Estimates for ideal, clean interfaces

We ran surrogate r2SCAN+rVV10 on YRh₂ (100)/MnGa (001) and found that its work of separation is 3.81 J/m².
We ran surrogate r2SCAN+rVV10 on Hf (0001)/ZrO₂ (001) (tetragonal zirconia type) (remark: this method failed a lab check: a work of adhesion's change between two substrates) and found that its work of separation is 2.6 J/m².
We ran surrogate r2SCAN+rVV10 on Nb₃Si₂ (100)/TiTc (100) and found that its work of separation is 5.56 J/m².
When Pm-3m Pd3Sn(100) on Fd-3m HfW2(100) is calculated with surrogate r2SCAN+rVV10, the work of separation is 5.01 J/m².